Predictions of a model fitted to DFT for possibly hypothetical materials (not first-principles results)

compound	space group	case	method	remark	(+1/0) donor level below the conduction band [eV]
Zn2BeO3	Imm2	Li_i center	ML-r2SCAN with HSE06 band edges	further charges may be stable	0.01
Cu3NbSe4	P-43m	Vac_Se center	ML-HSE06	further charges may be stable	1.22